Properties predicted by machine learning for materials that may not exist (not calculations).

[ML-r2SCAN+rVV10] Ge₂₄Te₃₄S₄₂ glass (at.%) (remark: a learned potential made the glass): Young's modulus E = 17 GPa
[ML-r2SCAN+rVV10] Ge₁₅Te₂₂Se₅₈S₅ glass (at.%) (remark: a learned potential made the glass): Young's modulus E = 15 GPa
[ML-r2SCAN+rVV10] amorphous Sb90Al10 oxide (remark: a learned potential made the glass): Young's modulus E = 80 GPa
[ML-r2SCAN+rVV10] Fe₁₇Si₆₆O₈H₉ glass (at.%, mass density 2.644 g cm⁻³) (remark: a learned potential made the glass): Young's modulus E = 148 GPa
[ML-r2SCAN+rVV10] Ga₅₆Fe₁₁H₃₃ glass (at.%, mass density 1.908 g cm⁻³) (remark: a learned potential made the glass): Young's modulus E = 74 GPa
[ML-r2SCAN+rVV10] Y₀.₅₅P₀.₄₅O₁.₄₁₈N₀.₃₅₅ glass (remark: a learned potential made the glass): Young's modulus E = 97 GPa
[ML-r2SCAN+rVV10] a-Si0.52Ge0.19Ti0.15Nb0.14O2.07 (remark: a learned potential made the glass): Young's modulus E = 58 GPa
[ML-r2SCAN+rVV10] (Bi₂O₃)₀.₃₉(La₂O₃)₀.₃₀₅(TiO₂)₀.₃₀₅ glass (remark: a learned potential made the glass): Young's modulus E = 59 GPa
[ML-r²SCAN] Hf₂₉Ni₂₁B₅₀ glass (at.%) (remark: a learned potential made the glass; the modulus is about 15% above a fully relaxed glass's): Young's modulus E = 204 GPa
[ML-r2SCAN+rVV10] amorphous Ge78Ba18Ti4 oxide (remark: a learned potential made the glass): Young's modulus E = 53 GPa
[ML-r²SCAN] glassy Cu₇₂W₁₅Ni₈Ta₅ (at.%) (remark: a learned potential made the glass; the modulus is about 15% above a fully relaxed glass's): Young's modulus E = 111 GPa
[ML-r2SCAN+rVV10] Zr₀.₇₄La₀.₁₉Al₀.₀₇O₁.₁₁₇N₀.₅₀₂ glass (remark: a learned potential made the glass): Young's modulus E = 127 GPa
[ML-r2SCAN+rVV10] amorphous Al83K17 oxide (remark: a learned potential made the glass): Young's modulus E = 102 GPa
[ML-r2SCAN+rVV10] Ag₁₆Te₈₄ glass (at.%) (remark: a learned potential made the glass): Young's modulus E = 27 GPa
[ML-r2SCAN+rVV10] amorphous Ga62H38 at 2.080 g/cm³ (remark: a learned potential made the glass): Young's modulus E = 80 GPa
[ML-r2SCAN+rVV10] Co₉₁H₉ glass (at.%, mass density 2.207 g cm⁻³) (remark: a learned potential made the glass): Young's modulus E = 170 GPa
[ML-r2SCAN+rVV10] amorphous Ta58Fe42 oxide (remark: a learned potential made the glass): Young's modulus E = 90 GPa
[ML-r2SCAN+rVV10] (Al₂O₃)₀.₃₈₇(HfO₂)₀.₅₄(Nb₂O₅)₀.₀₇₃ glass (remark: a learned potential made the glass): Young's modulus E = 147 GPa
[ML-r2SCAN+rVV10] amorphous Ta65Al23Si12 oxide (remark: a learned potential made the glass): Young's modulus E = 89 GPa
[ML-r²SCAN] glassy Ni₅₅Fe₂₉B₁₆ (at.%) (remark: a learned potential made the glass; the modulus is about 15% above a fully relaxed glass's): Young's modulus E = 140 GPa
[ML-r2SCAN+rVV10] amorphous Ge39Si14B20Te27 (remark: a learned potential made the glass): Young's modulus E = 58 GPa
[ML-r2SCAN+rVV10] amorphous Cu24Si52Ta24 at 2.492 g/cm³ (remark: a learned potential made the glass): Young's modulus E = 158 GPa
[ML-r2SCAN+rVV10] Ge₁₃Si₂₁Sb₂₇Se₃₉ glass (at.%) (remark: a learned potential made the glass): Young's modulus E = 27 GPa
[ML-r2SCAN+rVV10] Si₀.₇₈B₀.₁₃Al₀.₀₉O₀.₉₀₆N₀.₆₅₆ glass (remark: a learned potential made the glass): Young's modulus E = 134 GPa
[ML-r2SCAN+rVV10] amorphous Mg51In49 oxide (remark: a learned potential made the glass): Young's modulus E = 117 GPa
[ML-r2SCAN+rVV10] (Al₂O₃)₀.₅₈₇(MgO)₀.₄₁₃ glass (remark: a learned potential made the glass): Young's modulus E = 143 GPa
[ML-r2SCAN+rVV10] amorphous Bi86B14 oxide (remark: a learned potential made the glass): Young's modulus E = 42 GPa
[ML-r2SCAN+rVV10] amorphous Mo62Ba38 oxide (remark: a learned potential made the glass): Young's modulus E = 37 GPa
[ML-r2SCAN+rVV10] (Al₂O₃)₀.₄₅₃(CaO)₀.₄₃₈(La₂O₃)₀.₁₀₉ glass (remark: a learned potential made the glass): Young's modulus E = 97 GPa
[ML-r2SCAN+rVV10] amorphous Si72Al21Ta7 oxynitride with 50% N (remark: a learned potential made the glass): Young's modulus E = 165 GPa
[ML-r2SCAN+rVV10] amorphous Ta63Lu31Al6 oxide (remark: a learned potential made the glass): Young's modulus E = 100 GPa
[ML-r2SCAN+rVV10] amorphous Ta52Mg28B20 oxide (remark: a learned potential made the glass): Young's modulus E = 93 GPa